compound, space group, method, result
KMnP, P6_3/mmc, ML-r2SCAN meta-GGA, r2SCAN electronic dielectric constant 6.9
LaGa2Cu2Si4As13, P-42c, ML-r2SCAN meta-GGA, r2SCAN electronic dielectric constant 15
BaCaWF7, P2_1/c, ML-r2SCAN+rVV10 and HSE06, ε∞ 2.4
Cs2Y2SeS3, P21/m, ML-r2SCAN and r2SCAN+rVV10, ε∞ 4.7